compound & symmetry & case & functional & remark & result \\
\hline
Mn & Fm-3m & dilute Os solute & ML-r²SCAN & - & heat of solution from its element -0.28 eV \\
In$_{0.3125}$Al$_{0.1875}$Ga$_{0.5}$As–In$_{0.125}$Ga$_{0.875}$As$_{0.75}$Sb$_{0.25}$ heterointerface grown on InP(110) & - & - & ML-HSE06 + SOC & this method failed a lab check & hole barrier from the first layer into the second -0.32 eV \\
Re3Ru on amorphous HfO2 & - & - & ML-r²SCAN & a learned potential made the glass; this method failed a lab check & effective work function 4.18 eV \\
Sn(100)/berlinite-type AlPO$_{4}$(10$\bar{1}$2) stack & - & - & ML-r2SCAN+rVV10 & this method failed a lab check & work of separation 0.28 J/m² \\
Y$_{8}$CAs$_{4}$S$_{3}$(01$\bar{1}$5) surface & R$\bar{3}$m & - & ML-RPBE & - & adsorption energy of C by RPBE 2.85 eV \\
Mn$_{4}$FeNiN$_{6}$ & Pna2$_{1}$ & - & ML-HSE & - & predicted band gap 0.05 eV \\
CuZn on InGaP2(001) & - & - & ML-r²SCAN & - & interface energy 0.79 J/m² \\
B1 NaI(110) on top of palmierite-type Sr$_{3}$V$_{2}$O$_{8}$(0001) & - & - & ML-r2SCAN+rVV10 with HSE06 band edges & - & valence offset (film less substrate) 1.52 eV \\
MnB12S11O54 & P1 & - & ML-r²SCAN & - & electronic permittivity by r2SCAN 2.82 \\
film of C49 ZrSi$_{2}$(021) on tetragonal InBi(102) & - & - & ML-r2SCAN+rVV10 & this method failed a lab check & work of separation 1.16 J/m² \\
HgCd2Se3 & R-3m & Cd migration by the interstitial mechanism, charge: 2, path: the easiest & ML-r2SCAN on a learned potential's paths & - & migration barrier 0.40 eV \\
Pd & Fm$\bar{3}$m & dilute Pt dopant & ML-r²SCAN & - & heat of solution from its element -0.10 eV \\
C2/m NbSb2(20-1) on F-43m ScPtSb(110) & - & - & ML-r2SCAN+rVV10 with HSE06 band edges & this method failed a lab check & electron barrier 0.85 eV \\
F-43m CuI(110) on Cmcm KCuO2(010) & - & - & ML-r2SCAN+rVV10 & this method failed a lab check & work of separation 0.12 J/m² \\
amorphous Ge26S63Se11 & - & - & ML-r²SCAN & a learned potential made the glass & static dielectric constant 5.74 \\
tetragonal ZnF$_{2}$(110) on top of USb$_{2}$(110) [Fm$\bar{3}$m] & - & - & ML-r2SCAN+rVV10 with HSE06 band edges & - & valence offset (film less substrate) -4.81 eV \\
FeGaB & Cmcm & - & ML-r²SCAN & - & phonon-limited resistivity at 300 K 35.3 μΩ cm \\
ScAl$_{2}$CON & R$\bar{3}$m & - & ML-r²SCAN & - & energy of formation -1.80 eV/atom \\
K$_{2}$ZnBr$_{4}$ & P2$_{1}$ & - & ML-r²SCAN & - & predicted band gap 4.43 eV \\
Na$_{2}$Zn$_{4}$W$_{4}$SiS$_{16}$F$_{6}$ & C2/m & - & ML-r2SCANh & - & static permittivity 7.5 \\
IrBiAs & P2$_{1}$/c & temperature: 300 & ML-r2SCAN+rVV10 & - & mean lattice thermal conductivity with one isotope of each element at 300 K by the Boltzmann equation in r2SCAN 17.6 W/(m K) \\
Ti$_{4}$Cu$_{10}$Si$_{7}$Mo$_{2}$ & Imma & - & ML-r²SCAN & - & plasma frequency 2.16 eV \\
Tl(10$\bar{1}$0)–ZrSe$_{2}$ monolayer interface & - & - & ML-r2SCAN+rVV10 with HSE06 band edges & this method failed a lab check & electron barrier 0.21 eV \\
NaTl$_{2}$GaF$_{6}$ & P1 & - & ML-r²SCAN & - & electronic permittivity by r2SCAN 2.88 \\
CuMgO2 & C2/m & at 300 K & ML-r2SCAN+U & - & isotopically pure lattice thermal conductivity 22.9 W/(m K) \\
melt-quenched amorphous Si$_{0.46}$Sr$_{0.4}$Al$_{0.14}$O$_{1.53}$ & - & - & ML-r²SCAN & a learned potential made the glass & predicted gap with tail states 4.28 eV \\
amorphous Ga37Te58S5 & - & - & an ML model of a learned potential & - & density 5.06 g/cm³ \\
IrW on amorphous HfO2 & - & - & ML-r²SCAN & a learned potential made the glass & unrelaxed work of separation 2.88 J/m² \\
6H-SiC(000$\bar{1}$)–BeCu interface & - & - & ML-r²SCAN & - & interface energy 1.99 J/m² \\
melt-quenched amorphous Al$_{0.5}$Sn$_{0.43}$In$_{0.07}$O$_{1.72}$ & - & - & ML-r2SCAN+rVV10 & a learned potential made the glass & density 5.22 g/cm³ \\
H-terminated diamond(001)–WIr$_{3}$ interface & - & - & ML-r2SCAN with HSE06 band edges & this method failed a lab check & electron barrier 4.85 eV \\
orthorhombic Pd$_{2}$B(110) contact to rutile CoF$_{2}$(110) & - & - & ML-r2SCAN+rVV10 with HSE06 band edges & this method failed a lab check & electron barrier 2.54 eV \\